# Learned estimates of DFT results

ML-r2SCAN with hybrid band edges run on amorphous Tm0.6Zr0.4O1.7 on GaN (remark: a learned potential made the glass; this method failed a lab check; 4f levels left out) finished: band offset CBM(Tm0.6Zr0.4O1.7) − CBM(GaN) = 1.5 eV
ML-r2SCAN with hybrid band edges run on Si/a-Si0.7La0.3O1.59N0.18 interface (remark: a learned potential made the glass; this method failed a lab check) finished: band offset CBM(Si0.7La0.3O1.59N0.18) − CBM(Si) = 2.4 eV
ML-r2SCAN with hybrid band edges run on amorphous P0.6Pr0.4O2.1 on GaN (remark: a learned potential made the glass; this method failed a lab check; 4f levels left out) finished: band offset CBM(P0.6Pr0.4O2.1) − CBM(GaN) = 3.7 eV
ML-r2SCAN with hybrid band edges run on GaN/a-Hf2La2O7 interface (remark: a learned potential made the glass; this method failed a lab check) finished: band offset CBM(Hf2La2O7) − CBM(GaN) = 1.8 eV
ML-r2SCAN with hybrid band edges run on 4H-SiC/a-Sc0.6Mg0.4O0.79N0.34 interface (remark: a learned potential made the glass; this method failed a lab check) finished: band offset CBM(Sc0.6Mg0.4O0.79N0.34) − CBM(4H-SiC) = 0.0 eV
ML-r2SCAN with hybrid band edges, after melting in r2SCAN run on Ge/a-NbTaO5 interface (remark: this method failed a lab check) finished: band offset CBM(NbTaO5) − CBM(Ge) = 1.2 eV
ML-r2SCAN with hybrid band edges run on Ge/a-Si0.8Hf0.2O1.71N0.19 interface (remark: a learned potential made the glass; this method failed a lab check) finished: band offset CBM(Si0.8Hf0.2O1.71N0.19) − CBM(Ge) = 3.9 eV
ML-r2SCAN with hybrid band edges, after melting in r2SCAN run on InGaAs2/a-Hf0.8La0.2O1.38N0.35 interface (remark: this method failed a lab check) finished: band offset CBM(Hf0.8La0.2O1.38N0.35) − CBM(InGaAs2) = 2.4 eV
ML-r2SCAN with hybrid band edges run on 1L-MoSe2/a-Si0.7Ge0.3O2 interface (remark: a learned potential made the glass; this method failed a lab check) finished: band offset CBM(Si0.7Ge0.3O2) − CBM(MoSe2) = 1.8 eV
ML-r2SCAN with hybrid band edges run on 1L-MoTe2/a-Ti0.6Ga0.4O1.1N0.47 interface (remark: a learned potential made the glass; this method failed a lab check) finished: band offset CBM(Ti0.6Ga0.4O1.1N0.47) − CBM(MoTe2) = 0.2 eV
ML-r2SCAN with hybrid band edges run on 1L-WSe2/a-B0.6Dy0.4O1.5 interface (remark: a learned potential made the glass; this method failed a lab check; 4f levels left out) finished: band offset CBM(B0.6Dy0.4O1.5) − CBM(WSe2) = 2.4 eV
ML-r2SCAN with hybrid band edges run on Ge/a-Ca0.8Ge0.2O1.2 interface (remark: a learned potential made the glass; this method failed a lab check) finished: band offset CBM(Ca0.8Ge0.2O1.2) − CBM(Ge) = 2.1 eV